Provenance: each value below was estimated by a machine-learned model emulating the named method, and none was calculated or measured. Some random noise has been added.

Checked the ML-r2SCAN relaxed adhesion energy (work per area to split the interface, minimized over which surface keeps the impurity) for B-ended aluminium diboride-type AlB2(0001) coated with Al(111), with 1/3 ML of B at the boundary (remark: not checked against measurements) and got about 1.8 J/m².
The ML-r2SCAN result for the work of separation (relaxed, with the impurity staying on whichever surface gives the lower energy) of the Cu(111)/FeSi-type RhSi(001) interface after the addition of an amount of S equivalent to 0.73 ML (remark: not checked against measurements) is 1.00 J/m².
With ML-r2SCAN+rVV10, the interfacial work of separation (both surfaces relaxed, impurity retained by the one that binds it more strongly) for Pt(001) deposited over 12.6 atoms/nm² of Zr on WO3(010) (monoclinic tungsten trioxide structure) (remark: this method failed a lab check: a work of adhesion's change between two substrates) is 3.4 J/m2.
ML-r2SCAN predicts the relaxed interfacial work of separation for the Co(0001)/rock salt-type BaO(001) interface after the addition of 1.3e15 atoms/cm² of C (remark: not checked against measurements) to be 1.27 J/m2.
The ML-r2SCAN prediction for the work of separation of olivine-type BeAl2O4(100) coated with Ag(001), with S at a coverage of 0.83 ML at the boundary (remark: not checked against measurements) is 0.5 J/m2.
If ML-r2SCAN is used for La(111) in contact with Al-ended Ti3AlC2(0001) (312 MAX structure) across an interface containing H at a coverage of 1.33 ML (remark: not checked against measurements), the resulting work of separation after relaxation is 1.8 J/m².
Based on ML-r2SCAN+rVV10, the relaxed work of separation (impurity left on the energetically preferred surface) for Ru(0001) on LiTaO3(10-10) (lithium niobate structure) with O at 10.7 atoms per nm² between them (remark: this method failed a lab check: a work of adhesion's change between two substrates) is estimated at 0.36 J/m².
Note on the Ir(111)/MoB2(01-12) (rhombohedral MoB2 structure) boundary decorated with Cl impurities at 1.0e15 cm⁻² (remark: not checked against measurements): impurity-modified work of separation with ML-r2SCAN is 0.34 J/m².
For the Ni(001)/tetragonal zirconia-type HfO2(101) interface with 5.6 atoms/nm² of N (remark: not checked against measurements), we find the ML-r2SCAN work of separation after relaxation to be about 0.4 J/m².
At the ML-r2SCAN level, the relaxed interfacial work of separation for Mo(110) in contact with ε-TaN-type TaN(11-20) across an interface containing 11.5 atoms/nm² of F (remark: not checked against measurements) is 0.02 J/m².
The ML-r2SCAN functional places the relaxed work of adhesion for Ta2O5(111) (B-type pentoxide structure) covered first with 1.30 ML of Mn and then with In(101) (remark: not checked against measurements) at about 1.0 J/m².
Next is OsO2(110) (rutile structure) coated with Au(001), with an amount of S equivalent to 2/3 ML at the boundary (remark: not checked against measurements), where ML-r2SCAN puts the work of adhesion (energy per area to part the interface into relaxed surfaces, leaving the impurity where the energy is lower) at 0.59 J/m².
We report the ML-r2SCAN+rVV10 relaxed work of separation (cost per unit area of detaching the film, with the impurity on the more favourable face) for Li(110) deposited over 1/4 ML of Ti on ζ-Fe2N-type Mo2C(111) (remark: this method has passed no lab check, and failed one on pairs that react) as 2.34 J/m².
Note that the ML-r2SCAN relaxed separation energy per unit area for a layer of Cd(0001) on a substrate of M′-fergusonite-type YTaO4(-111) with 12.3 atoms/nm² of F sandwiched between them (remark: not checked against measurements) is about 0.9 J/m2.
For an overlayer of Ru(0001) on HfO2(001) (baddeleyite structure) with 5.1 atoms of Zr per square nanometre at the buried interface (remark: not checked against measurements), the relaxed adhesion energy (work per area to split the interface, minimized over which surface keeps the impurity) at the ML-r2SCAN level of theory is about 2.0 J/m².
Property: interfacial work of separation (both surfaces relaxed, impurity retained by the one that binds it more strongly); system: TiN(001) on monazite-type LaPO4(010) with a sheet density of 5.8e14 S atoms per cm² between them (remark: not checked against measurements); ML-r2SCAN value: 0.10 J/m2.
